Calculated results with some random noise added

At the approximate r2SCAN level, Sc migration by the vacancy mechanism in GeO2 (P42/mnm) (rutile, on Ge's site, paired with a vacancy of Ge, charge -5) (remark: The guest and the vacancy have formal charges of one sign, so they may repel, and be kept together only by the definition) shows a migration energy along [0 0 1] of 2.69 eV.